Neither calculated nor measured, every value below is a machine-learned model's estimate of what the named method would find. Some random noise has been added.

This section concerns CoAl(110) in contact with B-ended aluminium diboride-structured ScB2(0001) across an interface containing a sheet density of 3.5e14 B atoms per cm² (remark: this method has passed no lab check, and failed one on pairs that react), whose relaxed separation work in ML-r2SCAN+rVV10 is 3.7 J m⁻².
For the work of separation for ZrO2-ended cubic perovskite-structured BaZrO3(001) covered first with Cl at a dose of 5.3e14 cm^-2 and then with Sb(0001) (remark: not checked against measurements), the ML-r2SCAN value is about 0.48 J m⁻².
In this work, the pair binding energy (neutral defects, positive = bound) for Cd on Ge's site next to Te on Ge's site in diamond-cubic Ge (Fd-3m) at the ML-HSE06 level is 1.9 eV.
For a system consisting of the Ti-Hf pair (Ti_Ge–Hf_i) in diamond-cubic germanium, the ML-HSE06 pairing energy (neutral pair from neutral constituents, positive if bound) is 1.35 eV.
The ML-HSE06 data give the E_bind (> 0 is attractive) for neutral pair from neutral constituents for the complex formed by iron at an interstitial site and hafnium at an interstitial site in MgO (magnesium oxide) (Fm-3m) as 4.5 eV.
For Pb(111)/β-YF3-structured YF3(111) with Cl at an areal density of 11.8 nm^-2 between film and substrate (remark: not checked against measurements), the relaxed separation work (lower of the values for leaving the impurity on the film or on the substrate) at the ML-r2SCAN level of theory is 0.4 J m⁻².
For the work of adhesion (energy per area to part the interface into relaxed surfaces, leaving the impurity where the energy is lower) of the Ni(111)/Hf-ended orthorhombic perovskite-structured SrHfO3(010) boundary decorated with 5.0 atoms of H per square nanometre (remark: not checked against measurements), ML-r2SCAN yields 0.9 J m⁻².
We consider the Ga(010)/molybdenum disilicide-structured WSi2(101) interface after the addition of a sheet density of 1.2e15 F atoms per cm² (remark: not checked against measurements), for which the ML-r2SCAN separation energy per unit area (after relaxation, impurity kept on the side that minimizes the energy) is 0.1 J m⁻².
For substitutional P on the Se site in the first coordination shell of the C_Se substitutional defect in 1L-WSe2 (remark: all defects neutral), the defect-defect binding energy expected from ML-HSE06 is about 1.07 eV.
The entry for the Mn interstitial at the Ge(110) face beneath a layer of Ti5Si3 (remark: an idealized interface) records the ML-r2SCAN dopant segregation energy as -3.40 eV.
Going by ML-HSE06, the pair binding energy for neutral pair from neutral constituents (positive if bound) for substitutional La paired with substitutional Be (La(Si)–Be(Si)) in silicon-I should be about 1.81 eV.
In this work, the binding energy (positive if they attract) (between neutral defects) for the C_i–Mn_Si complex in zinc blende Si0.5Ge0.5 (an ordered alloy) at the ML-HSE06 level is about 2.35 eV.
We report the ML-HSE06 E_bind (positive = bound) for neutral defects for the Li–Hf complex (Li(i)–Hf(Si)) in disilicon dinitride oxide (No. 36) as 0.8 eV.
The table lists the ML-HSE06 binding energy (positive if they attract) (between neutral defects) for Pt on Si's site next to interstitial Al in zinc-blende SiGe (F-43m, an ordered alloy) as about 2.34 eV.
In this work, the pair binding energy (neutral pair from neutral constituents, positive means attraction) for P<sub>O</sub>–Fe<sub>i</sub> in rutile TiO<sub>2</sub> (P4<sub>2</sub>/mnm) at the ML-HSE06 level is 1.3 eV.
